Machine-learning estimates, not calculations

With ML-predicted r2SCAN+rVV10, we obtain for BiVO₄(110) (C2/c) covered by TiB₂(0001) (P6/mmm) (remark: this method failed a lab check: work of separation) a work of separation of 3.72 J/m².

With ML-predicted r2SCAN+rVV10, we obtain for Co₂FeAl(100) (Fm-3m) covered by Pd₂B(110) (Pnnm) a work of separation of 3.41 J/m².

With ML-predicted r2SCAN+rVV10, we obtain for TaS₂(0001) (P6₃/mmc) covered by TaB₂(10-11) (P6/mmm) a work of separation of 1.27 J/m².

With ML-predicted r2SCAN+rVV10, we obtain for Ca₂PI(10-14) (R-3m) covered by Co(0001) (P6₃/mmc) (remark: this method failed a lab check: work of separation) a work of separation of 1.56 J/m².

With ML-predicted r2SCAN+rVV10, we obtain for CuGaTe₂(110) (I-42d) covered by BaTiO₃(210) (P4mm) a work of separation of 0.82 J/m².

Calculations on BaZrO₃(110) (Pm-3m) covered by C(110) (Fd-3m) with ML-predicted r2SCAN+rVV10 yield a work of separation of 2.15 J/m².

With ML-predicted r2SCAN+rVV10, we obtain for Ni₃Sn₄(20-1) (C2/m) covered by Fe(110) (Im-3m) a work of separation of 3.43 J/m².

Calculations on R-3m Y2C(0001) on P6/mmm TaB2(10-11) with ML-predicted r2SCAN+rVV10 yield a work of separation of 2.79 J/m².